Ti$_4$NSi (102) surface in P4/mcc, tetragonal by ML-r²SCAN → specific surface energy 2.49 J/m^2
Ti4TlAlC2 in P-6m2, (0001) surface by ML-r²SCAN → specific surface energy 1.79 J/m^2
BaCaTl$_4$Se$_4$ (01$\bar{1}$8) surface in R$\bar{3}$c, rhombohedral by ML-r²SCAN+rVV10 → specific surface energy 0.34 J/m^2
CuIrO2 in P-1, (110) surface by ML-GGA-PBEsol → specific surface energy 1.06 J/m^2
LiGaSiSe$_4$ (001) surface in Pc, monoclinic by ML-r²SCAN → specific surface energy 0.41 J/m^2
AgZnTe$_2$ (211) surface in I$\bar{4}$2d, tetragonal by ML-r²SCAN → specific surface energy 0.28 J/m^2
Ca$_2$MgNi$_2$ (11$\bar{1}$) surface in C2/c, monoclinic by ML-r²SCAN → specific surface energy 0.83 J/m^2
Rh$_2$MnZn (111) surface in Fm$\bar{3}$m, cubic by ML-r²SCAN → specific surface energy 2.38 J/m^2